# Neural-network predictions for possibly hypothetical materials (not first-principles results)

Q: What does ML-r2SCAN give for monoclinic Zn4RbAs3 (P21, No. 4)?
A: The electronic permittivity is 11.

Task: estimate the ML-HSE06 result for orthorhombic Bi2Ag3K3 (Pban, No. 50).
Answer: electronic permittivity 9

Q: What does ML-HSE06 give for triclinic B2P2O7F2 (P1, No. 1)?
A: The electronic permittivity is 2.3.

Q: What does ML-HSE06, on the structure from r²SCAN give for trigonal CsO3 (cesium ozonide) (P321, No. 150)?
A: The electronic permittivity is 2.3.